Neural-network predictions for known or invented materials (not simulated directly):

Calculations on the (01-15) face of SrCe3N4 [R-3m, rhombohedral] with ML-r2SCAN meta-GGA yield a work function of 2.22 eV.
With ML-DFT (PBEsol), we obtain for the (311) face of NiRhPb2 [Fm-3m, cubic] a work function of 4.14 eV.